Within ML-r²SCAN, YCo7Sn2 (I4/mmm) is found to have an interband ε2 (1 eV) of 39.1.
Au1 Ba2 Sn2 (C2/m, no. 12) was studied in ML-r²SCAN, where its reflectance (550 nm) equals 43.1 %.
C32 F7 Sr6 (R3, no. 146) was studied in ML-r²SCAN, where its absorption of a small sphere in water (400 to 700 nm) equals 11.2 μm²/μm³.
amorphous K34Sb21Se36Te9 was studied in ML-r2SCAN+rVV10 (remark: a learned potential made the glass), where its mean coordination equals 4.2.
Au10 Ba4 Pt4 Si2 Sn1 (Pm, no. 6) was studied in ML-r²SCAN, where its interband ε2 (0.75 eV) equals 37.3.
Within ML-r2SCAN shifted to the HSE06 gap, Ba1 O7 Pt1 Si2 (C2, no. 5) is found to have an efficiency of an ideal solar cell 0.5 μm thick by direct absorption of 2.3 %.
Within ML-r²SCAN, F12 K6 Si1 (R3̄, no. 148) is found to have a transverse sound speed of 2.06 km/s.
Cu8 In16 O32 P7 Ti1 (P1, no. 1) was studied in ML-r2SCANh, where its largest atomic moment equals 0.42 μB.